Within ML-DFT (r2SCAN), Fe0.85B0.1W0.05 metallic glass (remark: a learned potential made the glass) is found to have a formation energy of 0.14 eV/atom.

the AlAs/ZnSe1−xTex (x = 0.5) interface, pseudomorphic on GaAs(001) was studied in ML-HSE06 + spin-orbit coupling (remark: this method failed a lab check), where its conduction-band edge of ZnSe0.5Te0.5 above that of AlAs equals 0.23 eV.

Sr6CaNi2W3O18 (P-3m1) was studied in ML-DFT (r2SCAN), where its E_f equals -2.77 eV/atom.

Within an ML model of a learned potential, amorphous germanium titanium oxynitride (Ti/(Ge+Ti) = 0.11, N/(N+O) = 0.36) is found to have a mass density of 3.90 g/cm^3.

Ir(001) on WSi2(001) (molybdenum disilicide structure) was studied in ML-r²SCAN+rVV10 (remark: this method failed a lab check), where its reversible work per unit area to separate the interface into two free surfaces equals 5.55 J m⁻².

the Pnma SrGd2O4 (100)/Fd-3m Si (110) interface, coincidence cell 4 was studied in ML-r²SCAN+rVV10 with HSE06 band edges (remark: 4f levels left out), where its valence-band edge of SrGd2O4 above that of Si equals -2.19 eV.

the Os (0001)/1L GeS junction was studied in ML-r²SCAN+rVV10 with HSE06 band edges (remark: this method failed a lab check), where its n-type barrier height equals 0.92 eV.

Within ML-r²SCAN+U, a Vac_F^{×} center in MgCoF4 (C2/c) (F-rich) is found to have a defect formation enthalpy ΔHf of 6.09 eV.

amorphous tantalum aluminum strontium oxynitride (Al/(Ta+Al+Sr) = 0.4, Sr/(Ta+Al+Sr) = 0.09, N/(N+O) = 0.08) was studied in ML-DFT (r2SCAN) (remark: a learned potential made the glass), where its formation energy equals -2.89 eV/atom.

Within ML-r²SCAN+rVV10, a film of P6_3/mmc LaSeF (10-10) on P4/nmm PaAs2 (001) (remark: this method failed a lab check) is found to have a work per unit area to separate the interface into two free surfaces of 0.52 J m⁻².

Au and Ti on each other's sites in TiSi3Au16 (P4/mmm) (charge: 0) was studied in ML-DFT (r2SCAN), where its total energy change on exchanging the positions of two nearby atoms equals 0.45 eV.

Within ML-DFT (r2SCAN), LiYZr11O23 (P1) (remark: without LO-TO splitting) is found to have a highest Γ-point phonon frequency of 735 cm⁻¹.